These calculated values have been blurred a little, so none is exact

crystal	space group	case	functional	remark	result
IGZO	#10	nearest-neighbor V_Ga–W_In pair, alloy with ordered site occupancy	approximate HSE06	W_In–v_Ga(0) can rearrange into a lower defect; W_In–v_Ga can rearrange into a lower defect; W_In(+3) may not be converged; v_Ga can rearrange into a lower defect	E_bind for (W_In-V_Ga)^{×} from W_In^{•••} + V_Ga′′′ (isolated defects minus complex) 2.85 eV
4H-SiC	P63mc	P on C's site next to interstitial O	approximate HSE06	-	E_bind for (P_C-O_i)′ from P_C^{•} + O_i′′ (isolated defects minus complex) 1.17 eV